ML estimates (not simulated directly).

formula & symmetry & case & method & remark & result \\
\hline
amorphous Y2O3 on Si & - & - & ML-r²SCAN with hybrid band edges & a learned potential made the glass; this method failed a lab check & CBO (Y2O3 − Si) 1.57 eV \\
cubic NaCl(100) covered by cubic Nb3Pt(100) & - & - & ML-r²SCAN+rVV10 with HSE06 band edges & this method failed a lab check & barrier height ΦBn 1.86 eV \\
hexagonal Mg3Co3NiSb5 & P-6 & - & ML-r²SCAN+rVV10 & - & average linear thermal expansivity at room temperature 14.2 ppm/°C \\
amorphous Ga78B11P11 & - & - & ML-r2SCAN & a learned potential made the glass & density 5.43 g/cm³ \\
TaN(10-11) (P-62m)/cubic BP(110) & - & - & ML-r²SCAN+rVV10 & this method failed a lab check & W_sep 2.41 J/m² \\
tetragonal AcNb2Pt2C & P4/mmm & - & ML-r2SCAN & - & modulus of rigidity 73 GPa \\
amorphous Y69Zr25Ca6 oxide & - & - & ML-r²SCAN with HSE06's shift & a learned potential made the glass; this method failed a lab check & predicted optical band gap Eg from the Tauc plot 5.28 eV \\
amorphous Zn33B46N21 (density 2.611 g/cm³) & - & - & ML-r²SCAN+rVV10 & a learned potential made the glass & Young modulus 224 GPa \\
hexagonal Fe2Cu11B4MoPd8 & P6/mmm & - & ML-r2SCAN & - & predicted VBM–CBM gap 0.00 eV \\
Pb(111) on OsO2(110) (rutile structure) & - & - & ML-r²SCAN+rVV10 & this method failed a lab check & W_sep 1.54 J/m² \\
tetragonal La6MgSn (0 0 1) surface & P4/mmm & - & ML-r2SCAN & - & work function 2.91 eV \\
hexagonal Cr4ZnGaS2 (0001) surface & P-6m2 & - & ML-r2SCAN & - & energy of oxygen adsorption with the regularized-restored SCAN (r²SCAN) functional -1.28 eV \\
orthorhombic Ba3AlN3 & Cmce & V_N, at the chemical potential limit most favorable to the defect & ML-r²SCAN+rVV10 with HSE06 band edges & further charges may be stable & formation energy with the Fermi level at midgap 0.36 eV \\
WO3 & R3c & (11-20) surface & ML-r2SCAN & - & ionization energy 8.49 eV \\
CsAlF4 & P-62m & - & ML-r2SCAN & - & total (electronic + ionic) dielectric constant 5.95 \\
tetragonal ScTi3As2 (1 0 0) surface & I4mm & - & ML-r²SCAN+rVV10 & - & work function 3.78 eV \\
CaSb2O4 & R-3m & at 300 K & ML-r²SCAN+rVV10 & - & κL (isotopically pure) 6.2 W/(m K) \\
monoclinic Ca2LaInSe4 & P2/m & - & ML-r²SCAN+rVV10 & - & formation energy -1.90 eV per atom \\
rhombohedral Ba3Ca4La3Ni14 & R3m & - & ML-r2SCAN & - & K0 43.0 GPa \\
orthorhombic LaNpN3 & Pnma & - & ML-r2SCAN & - & modulus of rigidity 69 GPa \\
rhombohedral Sb & R-3m & Mn as a dilute alloying solute & ML-r²SCAN+rVV10 & - & solution energy referenced to the solute's elemental chemical potential 0.63 eV \\
Mg(0001) on top of WB(112) (α-MoB structure) & - & - & ML-r²SCAN+rVV10 & this method failed a lab check & W_sep 2.36 J/m² \\
Al7V24BO72 & P-1 & - & ML-r2SCAN & - & modulus of rigidity 37.6 GPa \\
Ba6AgGa2 & P42/mnm & - & ML-r2SCAN & - & K0 16.3 GPa \\
tetragonal TiO2 & I41/amd & Co_i & an ML model of the study of a defect (r²SCAN, against HSE06's band edges) & further charges may be stable & defect formation energy E_f (EF at midgap, most favorable chemical potentials) -1.64 eV \\
tetragonal Y2Nb3Ni4 & P41212 & - & ML-r2SCAN & - & formation energy -0.21 eV per atom \\
amorphous Si8P92 & - & - & ML-r²SCAN+rVV10 & a learned potential made the glass & per-atom formation energy -0.01 eV per atom \\
Ag(111) on top of YAlO3(010) (orthorhombic perovskite structure) & - & - & ML-r²SCAN+rVV10 & this method failed a lab check & W_sep 1.40 J/m² \\
Pd(111) on top of HfO2(110) (polar orthorhombic hafnia structure) & - & - & ML-r²SCAN+rVV10 with HSE06 band edges & - & barrier height ΦBn 3.47 eV \\
monoclinic ZnCoF4 (1 1 -1) surface & C2/c & - & ML-r2SCAN & - & ionization energy 6.26 eV \\
InAs/HgTe grown on InSb(110) & - & - & ML-HSE06+SOC & this method failed a lab check & VBO (InAs − HgTe) -0.09 eV \\
amorphous SiO2/HfO2 with a mixed-oxide dipole layer (75% Zr, 25% Ce) & - & - & ML-r2SCAN & a learned potential made the glass; this method failed a lab check; the HfO2 is largely crystalline & change in threshold voltage -0.294 V \\